# Predictions of a model fitted to DFT

According to an ML model of a learned potential, amorphous As11Te89 has a density of 5.79 g/cm^3.